Surrogate-model predictions for materials that may not exist (not simulated directly)

formula; space group; case; method; isotopically pure lattice thermal conductivity [W m⁻¹ K⁻¹]
hexagonal K₂Ta₂TeSe₄S₇; #194; calculated at 300 K; ML-DFT (r2SCAN); 0.58